Formula & Theory & Remark & Ev(BiAl₀.₂₅Y₀.₇₅O₃) - Ev(KTaO₃) [eV] \\
\hline
BiAl0.25Y0.75O3–KTaO3 heterointerface, strained to PbZrO3 (001) & an ML model of a dielectric-dependent hybrid + spin-orbit coupling & this method failed a lab check & 0.6 \\